Approximate values from a learned model (not first-principles results).

ML-DFT (r2SCAN) gives Co8Al6TaCa2As3 [Pmm2, orthorhombic] a single-crystal elastic constant C66 of 81.6 GPa. ML-DFT (r2SCAN) gives IrV5 [Cmmm, orthorhombic] a single-crystal elastic constant C66 of 86.1 GPa. ML-DFT (r2SCAN) predicts that PrRhNi [P4/nmm] has a single-crystal elastic constant C66 of 46.5 GPa. ML-DFT (r2SCAN) gives In4MgAu [P4/mmm, tetragonal] a single-crystal elastic constant C66 of 17.1 GPa. ML-DFT (r2SCAN) gives AgCa2GeSi2 [Fmmm, orthorhombic] a single-crystal elastic constant C66 of 32.3 GPa. ML-DFT (r2SCAN) predicts that Ru4Mo3FeZn8Ba4 [Pnma, orthorhombic] has a single-crystal elastic constant C66 of 29.7 GPa. ML-r²SCAN+rVV10 predicts that In3CsS5 [P2/m, monoclinic] has a single-crystal elastic constant C66 of 20.2 GPa. ML-r²SCAN+rVV10 gives Tb5GeTe4 [C2/m, monoclinic] a single-crystal elastic constant C66 of 37.7 GPa. ML-r²SCAN+rVV10 predicts that ZnHoCsTe3 [Cmcm, orthorhombic] has a single-crystal elastic constant C66 of 15.7 GPa. ML-r²SCAN+rVV10 predicts that ThCs2S3 [C2/m, monoclinic] has a single-crystal elastic constant C66 of 16.1 GPa. ML-DFT (r2SCAN) predicts that Hf5Te8 [C2/m, monoclinic] has a single-crystal elastic constant C66 of 34.1 GPa. ML-DFT (r2SCAN) gives Sn2In3ZnNb14 [Imma, orthorhombic] a single-crystal elastic constant C66 of 51.7 GPa.